# Predictions of a model fitted to DFT for known or invented materials

## Ti6IrGa5 [Cmmm]
ML-r2SCAN results
interband ε2 at 2 eV: 20.4

## SrB₂C₂ [P4/mbm, No. 127]
ML-r2SCAN results
interband ε2 at 2 eV: 5.46

## copper nickel nitride (Cu₂NiN₃) [P4/mmm, No. 123]
ML-r2SCAN results
interband ε2 at 2 eV: 11.9

## VPtPd [Cmcm]
ML-r2SCAN results
interband ε2 at 2 eV: 34.3

## Cs₄Ta₂CrSi₂Pt₁₀ [P1, No. 1]
ML-r2SCAN results
interband ε2 at 2 eV: 12.8

## intermetallic YbBi₂ [P6₃/mmc, No. 194]
ML-r2SCAN results
interband ε2 at 2 eV: 23.1

## Pt₃Cu₂CoMg₃Y [Immm, No. 71]
ML-r2SCAN results
interband ε2 at 2 eV: 19.3

## HgMnO2 [R-3m]
ML-r2SCAN+rVV10 results
interband ε2 at 2 eV: 6.33

## ZrNbB4 [P-6]
ML-r2SCAN results
interband ε2 at 2 eV: 16.0

## intermetallic Ni₁₄PdZn [P-3, No. 147]
ML-r2SCAN results
interband ε2 at 2 eV: 20.4

## Y3AgAu2Ni2In [Amm2]
ML-r2SCAN results
interband ε2 at 2 eV: 16.6

## intermetallic TaZn [Pm-3m, No. 221]
ML-r2SCAN results
interband ε2 at 2 eV: 22.0

## strontium manganese gallium carbide (Sr₂Mn₂Ga₂C) [P-1, No. 2]
ML-r2SCAN results
interband ε2 at 2 eV: 14.3

## Y3Al8CrGaPt2 [P-3m1]
ML-r2SCAN results
interband ε2 at 2 eV: 21.3

## Ta2ScPt3 [Imma]
ML-r2SCAN results
interband ε2 at 2 eV: 22.0

## ytterbium tantalum nickel antimonide (Yb₇Ta₄Ni₁₄Sb₁₅) [R3m, No. 160]
ML-r2SCAN results
interband ε2 at 2 eV: 14.3